amorphous Se oxynitride with 36% N by ML-r²SCAN (remark: a learned potential made the glass) -> formation energy per atom -0.98 eV per atom